Nb$_{9}$Al$_{9}$Ga$_{6}$As$_{6}$N$_{5}$ in P$\bar{3}$m1 was studied in ML-r2SCAN, where its estimated band gap equals 0.00 eV.

Ca$_{2}$La$_{2}$VFe$_{2}$CoO$_{12}$ in C2 was studied in ML-r2SCAN+U and HSE06, where its ion-clamped dielectric constant equals 5.66.

W(PO$_{4}$)F in R$\bar{3}$ was studied in ML-r2SCAN+U, where its conduction-band effective mass equals 7.1 m0.

the Pt$_{3}$Ga/AlN (000$\bar{1}$) contact was studied in ML-r2SCAN, where its interfacial energy σ equals 1.52 J/m^2.

Within an ML model of a learned potential, amorphous As74Sr26 oxide is found to have a dens. of 3.91 g/cm³.

Mg(OH)I in Pna2$_{1}$ was studied in ML-r2SCAN+rVV10, where its formation enthalpy equals -1.66 eV/atom.

P-3m1 Co2AlSi2(11-20) on Pm-3m BaZrO3(100), fit 2 was studied in ML-r2SCAN+rVV10 with HSE06 band edges (remark: this method failed a lab check), where its electron barrier height equals 1.51 eV.

Within ML-r2SCAN, Cu$_{3}$FeAg$_{2}$ in P4/mmm is found to have an estimated band gap of 0.00 eV.

Within an ML model of the study of adsorption in HSE06+D4 (starting from r2SCAN's structures), the (01$\bar{1}$2) face of Li$_{2}$Ag$_{2}$Ge in R$\bar{3}$m is found to have a ΔE$_{ads}$ of H (HSE06-D4) of -0.19 eV.

RbTe3O6F in R-3 was studied in ML-HSE06, where its ion-clamped dielectric constant equals 3.62.

O vacancy in Sr2LaScO5 in C2/m (in the growth that favours it most) was studied in ML-r2SCAN with HSE06 band edges (remark: further charges may be stable), where its defect formation enthalpy with the Fermi energy at midgap equals -1.48 eV.

Within ML-r2SCAN, the amorphous SiO$_{2}$/HfO$_{2}$ interface modified by an oxide layer of 50 at.% B and 50 at.% Th on a cation basis (remark: a learned potential made the glass; this method failed a lab check; the HfO2 is largely crystalline) is found to have a change in threshold voltage of -0.330 V.

a-Ta$_{0.75}$Ir$_{0.17}$Si$_{0.08}$ was studied in ML-r2SCAN (remark: a learned potential made the glass), where its formation energy E$_{f}$ equals -0.18 eV/atom.

Within ML-r2SCAN+rVV10, the (0001) surface of PuHf2TeSe3 in R-3 is found to have a surface energy σ of 0.53 J/m^2.

Within ML-r2SCAN, SrAs$_{8}$Pb$_{3}$Se$_{16}$ in P2$_{1}$/c is found to have an ion-clamped dielectric constant of 10.6.

Within ML-r2SCAN, a dilute Fe impurity in aluminum in P6$_{3}$/mmc is found to have an enthalpy of solution from the pure element of -0.31 eV.

Within ML-r2SCAN+rVV10, ordered Li$_{4}$Si$_{2.5}$Ge$_{0.5}$ in I$\bar{4}$ is found to have a ħω_p of 2.20 eV.

AgGaSnS4 in P1 was studied in ML-r2SCAN, where its conduction-band effective mass equals 0.275 m0.

Within ML-RPBE, the (10$\bar{1}$) face of ordered In$_{1.5}$Al$_{0.5}$O$_{3}$ in Cm is found to have a ΔE_C (RPBE) of 4.13 eV.

Within ML-r2SCAN+rVV10, the NdPt$_{2}$ (100)/Gd$_{2}$Sn$_{2}$O$_{7}$ (110) interface (remark: this method failed a lab check) is found to have a work of separation W$_{sep}$ of 2.47 J/m^2.

Within ML-HSEsol, Ce$_{6}$ZnSi$_{2}$S$_{14}$ in P3 is found to have a static dielectric constant κ of 17.3.

Within ML-r2SCAN, LiAlBr4 in I-4 is found to have an estimated band gap of 5.32 eV.

GdCoAu$_{5}$ in P4/mmm was studied in ML-PBEsol, where its intrinsic resistivity at 300 K equals 19.0 uOhm cm.

Bi$_{2}$SSe$_{2}$ in P4/mnc was studied in ML-r2SCAN+rVV10, where its effective mass of a hole (m*$_{h}$) equals 0.40 m0.